Predictions of a model fitted to DFT for real and hypothetical materials.

We ran ML-r2SCAN on Co2 O4 Sr1 (P2_1) and found that its bulk modulus B is 75 GPa.